Estimates, from a fitted model

ML-estimated volume per atom V₀ [Å³/atom]:
Tm2CuFe4S10 = 18.95
Mn2.98Ni0.02In = 15.76
VInMo2O8 = 14.38
CeNa = 38.7
Ba2Tm2In4O11 = 14.03
RbPrCdTe3 = 36.8
BaMnSe2O6 = 15.90
Co3In1.97Cr0.03O2 = 13.00
In6BaTe2 = 30.6
Nb2Mn3Cd = 15.43
Eu2Mo4S15 = 22.9
As2S3C15O15 = 15.64
Na2AlH2OF5 = 10.81
Ga3Si4Se12 = 25.9
Ge1.5H9C0.5IN2 = 13.16
Si3Te4 = 31.0
YAl2B2 = 13.72
LaTl9Sb3RhS15 = 26.7
Bi3S4O12Cl = 15.23
Cs2KTlF6 = 20.3
YPtFe2 = 16.58
Fe0.94Co0.06N = 9.80
Cs0.4Tl1.6PdCl4 = 30.8
CePd3Se4 = 20.8